Output of a DFT surrogate

Ag3 Fe4 In3 S20 Sn5 (Imma, no. 74) by ML-r2SCAN and PBEsol+U -> highest polar LO phonon frequency 352 1/cm
YCoW2O8 (P1) by ML-r2SCAN+U and HSE06 -> highest polar LO phonon frequency 912 1/cm
In1 K1 O8 W2 (C2/c, no. 15) by ML-r2SCAN meta-GGA -> highest polar LO phonon frequency 959 1/cm
Na2SrI4 (I-42m) by ML-r2SCAN and r2SCAN+rVV10 -> highest polar LO phonon frequency 175 1/cm
Ac2 O3 (Pnna, no. 52) by ML-r2SCAN meta-GGA -> highest polar LO phonon frequency 522 1/cm
Ba1 O6 V2 (C2/c, no. 15) by ML-r2SCAN meta-GGA -> highest polar LO phonon frequency 1039 1/cm
SmAlTeO6 (Cmcm) by ML-r2SCAN meta-GGA -> highest polar LO phonon frequency 825 1/cm
Bi1 Ge3 O8 Rb1 (P-1, no. 2) by ML-r2SCAN meta-GGA -> highest polar LO phonon frequency 931 1/cm
ZnGaAlTe4 (I-4) by ML-r2SCAN and r2SCAN+rVV10 -> highest polar LO phonon frequency 324 1/cm
K6 O6 Te1 (R-3, no. 148) by ML-r2SCAN+U and HSE06 -> highest polar LO phonon frequency 593 1/cm
Ga9 Sb7 Se9 (P3m1, no. 156) by ML-r2SCAN+rVV10 and r2SCAN -> highest polar LO phonon frequency 281 1/cm
Sb2MnZrS6 (P21/c) by ML-r2SCAN and HSE06 -> highest polar LO phonon frequency 357 1/cm
F5 Ga1 Zn1 (Immm, no. 71) by ML-r2SCAN meta-GGA -> highest polar LO phonon frequency 682 1/cm
Be4 O10 Ti3 (I4/mmm, no. 139) by ML-r2SCAN meta-GGA -> highest polar LO phonon frequency 1055 1/cm
Ba3 Cu1 O9 Ta2 (C2/m, no. 12) by ML-r2SCAN and HSE06 -> highest polar LO phonon frequency 793 1/cm
As1 Cs1 F4 (P2_1, no. 4) by ML-r2SCAN meta-GGA -> highest polar LO phonon frequency 648 1/cm